Estimated by a model fitted to DFT

According to ML-predicted r²SCAN, migration of the Zr interstitial in GaN (2+ charge state) has a migration barrier of 1.77 eV.
According to ML-HSE06, interstitial C next to interstitial O in monoclinic ZrO2 [P21/c] has a binding energy E$_{b}$ for Fermi energy at mid-gap (> 0 is attractive) of 2.7 eV.
At the ML-estimated HSE06 level, a W–vacancy defect pair ($\mathrm{W_{Sn}}$–$\mathrm{V_{O}}$) in romarchite (SnO) (remark: shallow levels aren't counted) shows a trap level E$_{t}$ − E$_{v}$ (1+/0) of 0.56 eV.
According to ML-predicted HSE06, a Ba–Y defect pair ($\mathrm{Ba_{In}}$–$\mathrm{Y_{Ga}}$) in CuAu-I ordered In$_{0.5}$Ga$_{0.5}$As (an ordered alloy) (remark: shallow levels aren't counted) has a trap level E$_{t}$ − E$_{v}$ (1+/0) of 0.1 eV.
At the ML-predicted HSE06 level, a Be–Zn defect pair ($\mathrm{Be_{Al}}$–$\mathrm{Zn_{Al}}$) in alpha-Al$_{2}$O$_{3}$ [R-3c, No. 167] shows a binding energy E$_{b}$ for Fermi energy at the valence band edge (> 0 is attractive) of -0.23 eV.
At the surrogate HSE06 level, a B–F defect pair ($\mathrm{B_{Ge}}$–$\mathrm{F_{i}}$) in Ge (remark: shallow levels aren't counted) shows a trap depth E$_{c}$ − E$_{t}$ (0/2−) of 0.17 eV.
According to ML-r²SCAN, migration of the P interstitial in ordered ferroelectric Hf$_{0.5}$Zr$_{0.5}$O$_{2}$ (3+ charge state) has a migration barrier of 1.39 eV.
According to ML-predicted r²SCAN, Fe migration by the interstitial mechanism in TiO2 [P42/mnm] (rutile, charge +2) has a migration barrier of 1.62 eV.
According to ML-estimated HSE06, a Be–H defect pair ($\mathrm{Be_{Hf}}$–$\mathrm{H_{i}}$) in monoclinic HfO$_{2}$ (remark: shallow levels aren't counted) has a trap level E$_{t}$ − E$_{v}$ (1+/1−) of 1.12 eV.
According to surrogate HSE06, a Ca–Be defect pair ($\mathrm{Ca_{B}}$–$\mathrm{Be_{i}}$) in cubic BAs has a binding energy E$_{b}$ for Fermi energy at the conduction band edge (> 0 is attractive) of 0.25 eV.
According to surrogate HSE06, migration of the Ba interstitial in GaAs (2+ charge state) has a migration barrier of 1.39 eV.
At the estimated HSE06 level, migration of the Co interstitial in ZnO (3+ charge state) shows a migration barrier of 1.25 eV.
According to ML-HSE06, a Ge–Cr defect pair ($\mathrm{Ge_{Si}}$–$\mathrm{Cr_{i}}$) in 3C-SiC (remark: shallow levels aren't counted) has a trap level E$_{t}$ − E$_{v}$ (1+/0) of 2.14 eV.
According to surrogate HSE06, an Ag–Hf defect pair ($\mathrm{Ag_{Ga}}$–$\mathrm{Hf_{In}}$) in InGaZnO$_{4}$ [P2/m, No. 10] (an ordered alloy) has a binding energy E$_{b}$ for $\mathrm{Ag_{Ga}}$′′ + $\mathrm{Hf_{In}}^{•}$ -> ($\mathrm{Ag_{Ga}}$–$\mathrm{Hf_{In}}$)′ (> 0 is attractive) of 0.76 eV.
At the surrogate r²SCAN level, S migration by the vacancy mechanism in NiSi2 [Fm-3m] (fluorite-type, on Ni's site, paired with a vacancy of Ni) shows a migration barrier of 2.88 eV.
At the ML-r²SCAN level, diffusion of the $\mathrm{In_{N}}$-$\mathrm{V_{N}}$ complex in WC-type TaN shows a migration barrier of 5.17 eV.
According to ML-HSE06, As on N's site next to Zr on Al's site in wurtzite AlN [P63mc] has a binding energy E$_{b}$ for $\mathrm{As_{N}}^{×}$ + $\mathrm{Zr_{Al}}^{•}$ -> ($\mathrm{As_{N}}$–$\mathrm{Zr_{Al}}$)$^{•}$ (> 0 is attractive) of 0.13 eV.
According to ML-predicted HSE06, a Re–Zr defect pair ($\mathrm{Re_{B}}$–$\mathrm{Zr_{B}}$) in h-BN [P6$_{3}$/mmc, No. 194] (remark: shallow levels aren't counted) has a trap level E$_{t}$ − E$_{v}$ (2+/1+) of 2.12 eV.
According to ML-HSE06, a B–Ge defect pair ($\mathrm{B_{In}}$–$\mathrm{Ge_{In}}$) in bixbyite In$_{2}$O$_{3}$ [Ia-3, No. 206] (remark: shallow levels aren't counted) has a trap level E$_{t}$ − E$_{v}$ (2+/1+) of 0.58 eV.
According to estimated HSE06, diffusion of the $\mathrm{I_{F}}$-$\mathrm{V_{F}}$ complex in fluorite-type CaF$_{2}$ (1+ charge state) has a migration barrier of 2.19 eV.
According to ML-estimated r²SCAN, diffusion of the $\mathrm{As_{O}}$-$\mathrm{V_{O}}$ complex in bixbyite Sc$_{2}$O$_{3}$ (1+ charge state) has a migration barrier of 2.31 eV.
At the surrogate HSE06 level, an As–vacancy defect pair ($\mathrm{As_{O}}$–$\mathrm{V_{Si}}$) in sinoite (Si$_{2}$N$_{2}$O) shows a binding energy E$_{b}$ for $\mathrm{As_{O}}^{×}$ + $\mathrm{V_{Si}}^{×}$ -> ($\mathrm{As_{O}}$–$\mathrm{V_{Si}}$)$^{×}$ (> 0 is attractive) of 5.79 eV.
At the estimated HSE06 level, N on S's site next to interstitial Mn in zinc-blende ZnS [F-43m] shows a binding energy E$_{b}$ for $\mathrm{N_{S}}$′ + $\mathrm{Mn_{i}}^{••}$ -> ($\mathrm{N_{S}}$–$\mathrm{Mn_{i}}$)$^{•}$ (> 0 is attractive) of 1.77 eV.
According to ML-estimated HSE06, a Na–O defect pair ($\mathrm{Na_{Si}}$–$\mathrm{O_{i}}$) in alpha-quartz SiO$_{2}$ [P3$_{2}$21, No. 154] (remark: shallow levels aren't counted) has a trap depth E$_{c}$ − E$_{t}$ (2−/3−) of 2.8 eV.